# Neural-network predictions for known or invented materials

| formula | space group | system | functional | remark | result |
|---|---|---|---|---|---|
| Ti3Ga6Cu3As7 | P4/nmm | - | ML-r²SCAN+rVV10 | without LO-TO splitting | maximum zone-center phonon frequency (no LO-TO splitting) 292 1/cm |
| Ce2NBr3 | I41/a | - | ML-r²SCAN+U | - | E_f -2.23 eV atom⁻¹ |
| ordered Mg5In0.5Ga1.5O8 | P2/m, monoclinic | (110) surface | ML-r²SCAN | - | ionization potential 5.59 eV |
| Yb2GaPO6 | I4/m, tetragonal | - | ML-r²SCAN | - | estimated band gap E_g 0.00 eV |
| Cu4ZrO4 | P1, triclinic | - | ML-r²SCAN | - | estimated band gap E_g 0.45 eV |
| CdGa2O4 | Fd-3m | - | ML-r²SCAN | - | estimated band gap E_g 2.36 eV |
| Al(100)/monoclinic ZrO2(110) | - | - | ML-r²SCAN+rVV10 with HSE06 band edges | this method failed a lab check | E_c − E_F at the interface 0.93 eV |
| BeSe(110) covered by Rb2S(111) | - | - | ML-r²SCAN+rVV10 | this method failed a lab check | W_sep 0.16 J/m2 |
| KBaNpS4 | P21/c | - | ML-HSE06 with spin-orbit coupling | - | estimated band gap E_g 1.45 eV |
| praseodymium scandium borate | C2/c, monoclinic | - | ML-r²SCAN | - | E_f -3.29 eV atom⁻¹ |
| DyMn14GaIrRu12 | P-62m | - | ML-r²SCAN | 4f levels left out | estimated band gap E_g 0.00 eV |
| Pm-3m HoRh(100) on P42/mnm ZnSb2O6(100) | - | - | ML-r²SCAN+rVV10 | this method failed a lab check | W_sep 4.67 J/m2 |